A fitted model's guesses for known or invented materials (not calculations):

Al3Hf3Ni2Rh (space group #6) by ML-DFT-r2SCAN → shear modulus G 63 GPa
NiAl (110)/Li2SiO3 (100) stack by ML-r2SCAN+rVV10 (remark: this method failed a lab check) → work of separation 0.50 J/m2
Co2FePt2 (space group #10) by ML-DFT-r2SCAN → formation energy from the elements -0.16 eV per atom
Br18IK7Sr6 (space group #150) by ML-DFT-HSE06 → predicted band gap 5.33 eV
Co2HfSn2 (space group #59) by ML-DFT-r2SCAN → formation energy from the elements -0.20 eV per atom
CuInTe4Zr (space group #6), (10-1) face by ML-r2SCAN+rVV10 → surface formation energy 0.34 J/m2
B2SeS2 (space group P-4m2), (113) surface by ML-DFT-r2SCAN → surface formation energy 0.42 J/m2
NaLiO2 (space group C2/m) by ML-DFT-r2SCAN → shear modulus G 36.4 GPa
AgCuO3 (space group #12), Cu vacancy (V_Cu) by ML-r2SCAN with HSE06 band edges (remark: further charges may be stable) → (-/0) charge transition level above the VBM 0.73 eV
EuMoH5 (space group P21/m) by ML-DFT-r2SCAN → shear modulus G 37.2 GPa
AgTaO3/BaZr0.75Ti0.25O3 heterostructure, coherently strained to (001)-oriented BaSnO3 by an ML model of a dielectric-dependent hybrid with spin–orbit coupling (remark: this method failed a lab check) → conduction band offset Ec(BaZr0.75Ti0.25O3) − Ec(AgTaO3) 0.48 eV
Mg5Ta7V8C3SN8 (space group P-3m1) by ML-DFT-r2SCAN → bulk modulus B0 212 GPa
tetragonal TlInSe2 (110)/orthorhombic Sb2S3 (100) interface by ML-r2SCAN+rVV10 with HSE06 band edges → valence band offset Ev(TlInSe2) − Ev(Sb2S3) 1.03 eV
MgO3Sn2 (space group #62), substitutional N impurity at the O site (N_O), under the most favorable growth conditions for the defect by ML-r2SCAN with HSE06 band edges (remark: further charges may be stable) → ΔHf (EF = E_VBM + Eg/2) 1.56 eV
Ge–Sr–O–N glass (29.2 at.% Ge, 11.4 at.% Sr, 38.6 at.% O and 20.8 at.% N) by ML-DFT-HSE06 (remark: a learned potential made the glass) → predicted band gap Eg including band-tail states 3.52 eV
Y3Ge2O8Cl (space group Pnma), (100) surface, from the bulk band edges by ML-DFT-r2SCAN → VBM depth below vacuum 7.71 eV
HfKPS5 (space group #12) by ML-r2SCAN+rVV10 → formation energy from the elements -1.19 eV per atom
AsY2 (space group #194), (10-10) face by ML-DFT-r2SCAN → work function Φ 3.34 eV
Cu2MgSiSeS3 (space group Cm), Sn on Si's site by ML-r2SCAN with HSE06 band edges (remark: further charges may be stable) → (-/0) charge transition level above the VBM 2.15 eV
Li2PdMn2O7 (space group C2/c) by ML-DFT-r2SCAN → electronic contribution to the dielectric constant 6.62
MoNi3 contact to ZnO (0001) by ML-DFT-r2SCAN → interfacial energy per unit area (γ_int) 2.08 J/m2
In0.0625Al0.6875Ga0.25Sb/In0.125Al0.5Ga0.375Sb heterostructure, coherently strained to (001)-oriented GaSb by ML-HSE06 with spin–orbit coupling (remark: this method failed a lab check) → valence band offset Ev(In0.0625Al0.6875Ga0.25Sb) − Ev(In0.125Al0.5Ga0.375Sb) -0.11 eV
InSe (0001) [P63/mmc]/hexagonal perovskite Ba5Nb4O15 (0001) stack by ML-r2SCAN+rVV10 (remark: this method failed a lab check) → work of separation 0.29 J/m2
SrHf0.5Sn0.5O3/PbSnO3 heterostructure, coherently strained to (001)-oriented Ba0.5Ca0.5Zr0.5Hf0.5O3 by an ML model of a dielectric-dependent hybrid with spin–orbit coupling (remark: this method failed a lab check) → conduction band offset Ec(PbSnO3) − Ec(SrHf0.5Sn0.5O3) -2.54 eV
La2MnO2Se2 (space group #115) by ML-DFT-r2SCAN → formation energy from the elements -2.75 eV per atom
S6SiTa3 (space group #166) by ML-r2SCAN+rVV10 → shear modulus G 49 GPa
Rb3NbSiTe2Se4 (space group P212121) by ML-r2SCAN+rVV10 → shear modulus G 7.6 GPa
P3Y2Zr (space group #139) by ML-DFT-r2SCAN → shear modulus G 73 GPa
ClLa4Zn2 (space group #139), (116) face by ML-DFT-r2SCAN → work function Φ 2.82 eV
BRhSr (space group #74) by ML-r2SCAN+rVV10 → bulk modulus B0 86 GPa
Os (0001)/ZrSi2 (001) stack by ML-r2SCAN+rVV10 (remark: this method failed a lab check) → work of separation 4.34 J/m2
GeTeS glass (atomic ratio Ge:Te:S = 7:64:29) by ML-r2SCAN+rVV10 (remark: a learned potential made the glass) → elastic modulus 18.2 GPa